Predictions of a model fitted to DFT for possibly hypothetical materials

ML-DFT (r2SCAN) predicts that the neutral oxygen vacancy (V_O) in BeBi8Ir7O32 (#1) (in the oxygen-rich limit) has a formation energy of 0.62 eV.
ML-DFT (r2SCAN) predicts that the neutral zirconium vacancy (V_Zr) in Pd3Zr5 (#140) (in the zirconium-rich limit) has a formation energy of 2.02 eV.
ML-DFT (r2SCAN) predicts that the neutral oxygen vacancy (V_O) in monoclinic gadolinium oxyorthosilicate (in the oxygen-rich limit) has a formation energy of 5.82 eV.
ML-r²SCAN+rVV10 predicts that a neutral Sc vacancy in ScBi (Fm-3m) (Sc-rich) has a formation energy of 3.12 eV.
ML-DFT (r2SCAN) predicts that a neutral N vacancy in Ti4PN3 (P63/mmc) (N-rich) has a formation energy of 3.32 eV.
ML-DFT (r2SCAN) predicts that the neutral copper vacancy (V_Cu) in CuGa2Zr (#225) (in the copper-rich limit) has a formation energy of 0.23 eV.
ML-DFT (r2SCAN) gives the neutral nickel vacancy (V_Ni) in Ni3O (#62) (in the nickel-rich limit) a formation energy of 0.17 eV.
ML-DFT (r2SCAN) predicts that a neutral Au vacancy in La6Zn3Au (P4mm) (Au-rich) has a formation energy of 1.84 eV.
ML-DFT (r2SCAN) predicts that the neutral tin vacancy (V_Sn) in AuSn3Sr (#107) (in the tin-rich limit) has a formation energy of 0.33 eV.
ML-r²SCAN+rVV10 gives the neutral tellurium vacancy (V_Te) in Ba10Er4Sc6Se10Te15 (#123) (in the tellurium-rich limit) a formation energy of 3.01 eV.
ML-DFT (r2SCAN) predicts that the neutral platinum vacancy (V_Pt) in AlDyPt (#62) (in the platinum-rich limit) has a formation energy of 3.60 eV.
ML-DFT (r2SCAN) predicts that the neutral nitrogen vacancy (V_N) in Ge8Mg16NP31Sn8 (#1) (in the nitrogen-rich limit) has a formation energy of 2.20 eV.
ML-DFT (r2SCAN) predicts that the neutral lanthanum vacancy (V_La) in Al2BiLaS6 (#31) (in the lanthanum-rich limit) has a formation energy of 9.01 eV.
ML-DFT (r2SCAN) predicts that the neutral calcium vacancy (V_Ca) in Ca3O12SrTi4 (#35) (in the calcium-rich limit) has a formation energy of 9.35 eV.
ML-r²SCAN+rVV10 gives a neutral Ba vacancy in Ba4Sn2Bi5 (I4/mmm) (Ba-rich) a formation energy of 3.58 eV.
ML-r²SCAN+rVV10 gives the neutral zinc vacancy (V_Zn) in Ba3Sb4Zn2 (#12) (in the zinc-rich limit) a formation energy of 0.87 eV.
ML-DFT (r2SCAN) gives the neutral oxygen vacancy (V_O) in Na2O6OsSc (#12) (in the oxygen-rich limit) a formation energy of 2.26 eV.
ML-DFT (r2SCAN) predicts that the neutral silicon vacancy (V_Si) in Cu4PtSi (#12) (in the silicon-rich limit) has a formation energy of 0.91 eV.
ML-DFT (r2SCAN) gives the neutral magnesium vacancy (V_Mg) in Mg2Si10Yb11 (#12) (in the magnesium-rich limit) a formation energy of 1.54 eV.
ML-r²SCAN+rVV10 predicts that the neutral silver vacancy (V_Ag) in AgS2Sc (#10) (in the silver-rich limit) has a formation energy of 0.56 eV.
ML-DFT (r2SCAN) gives a neutral O vacancy in RbBa7Sc4Ta4O24 (P-4m2) (O-rich) a formation energy of 0.24 eV.
ML-DFT (r2SCAN) gives the neutral copper vacancy (V_Cu) in C8H2Cu2N12O (#15) (in the copper-rich limit) a formation energy of 2.31 eV.
ML-DFT (r2SCAN) predicts that the neutral oxygen vacancy (V_O) in O2SbZr2 (#139) (in the oxygen-rich limit) has a formation energy of 5.65 eV.
ML-DFT (r2SCAN) predicts that a neutral Ni vacancy in YNi4Al8 (I4/mmm) (Ni-rich) has a formation energy of 2.07 eV.